# ML estimates for known or invented materials

When BeFe on amorphous Al2O3 is calculated with ML-DFT-r2SCAN (remark: a learned potential made the glass; this method failed a lab check), the EWF is 3.86 eV.